ML estimates for known or invented materials.

Task: estimate the ML-r²SCAN result for RhNi6Co (space group P4/mmm, No. 123).
Answer: degree of transport spin polarisation 49 %

Task: estimate the ML-r²SCAN result for VPdCsSe3 (space group P2_1/m, No. 11).
Answer: degree of transport spin polarisation 20 %

Task: estimate the ML-r²SCAN result for Au2Ni13Cr3Mn2 (space group R3m, No. 160).
Answer: degree of transport spin polarisation 39 %

Task: estimate the ML-r²SCAN result for Ba2SbOs5 (space group Pnma).
Answer: degree of transport spin polarisation 12 %

Task: estimate the ML-r²SCAN result for Co5Al (space group C2/m).
Answer: degree of transport spin polarisation 69 %

Task: estimate the ML-r²SCAN result for Sn4RuNi3La4 (space group P-4m2, No. 115).
Answer: degree of transport spin polarisation 9 %

Task: estimate the ML-r²SCAN result for Mn2Cu4Ge9S6 (space group P63mc).
Answer: degree of transport spin polarisation 17 %

Task: estimate the ML-r²SCAN result for GaNi4Y (space group P6/mmm, No. 191).
Answer: degree of transport spin polarisation 9 %

Task: estimate the ML-r2SCAN+rVV10 result for Fe5SnY8 (space group I-4, No. 82).
Answer: degree of transport spin polarisation 23 %

Q: What does ML-r²SCAN give for OsHfAs (space group F-43m, No. 216)?
A: The degree of transport spin polarisation is -13 %.

Task: estimate the ML-r2SCAN+rVV10 result for MnSc3LiK2Se8 (space group I-4c2, No. 120).
Answer: degree of transport spin polarisation 95 %

Q: What does ML-r²SCAN give for IrHg11Sn2Al2 (space group Pmm2)?
A: The degree of transport spin polarisation is 10 %.

Task: estimate the ML-r2SCAN+U result for Cr2GaCa4 (space group Fd-3m).
Answer: degree of transport spin polarisation -11 %

Task: estimate the ML-r²SCAN result for PtPd2Ir3 (space group P-1, No. 2).
Answer: degree of transport spin polarisation -1 %

Q: What does ML-r²SCAN give for Cu3Ti3N (space group Fd-3m, No. 227)?
A: The degree of transport spin polarisation is 0 %.

Q: What does ML-r²SCAN give for NiCeSb2 (space group C2/m, No. 12)?
A: The degree of transport spin polarisation is -19 %.